fcc Pt(111) contact on tetragonal Sr4As2O(101) by ML-r²SCAN+rVV10 with HSE06 band edges (remark: this method failed a lab check) => barrier height ΦBn 0.81 eV
PbI2 monolayer on an Os(0001) electrode by ML-r²SCAN+rVV10 with HSE06 band edges (remark: this method failed a lab check) => barrier height ΦBn 0.24 eV
Hf5Ga2Bi4AsAu2 (Ibam) by ML-r²SCAN => E_f -0.41 eV/atom
SrP2 (P21/c), C incorporated on the P sublattice by ML-HSE06 (remark: further charges may be stable) => (0/1-) CTL above the VBM 0.84 eV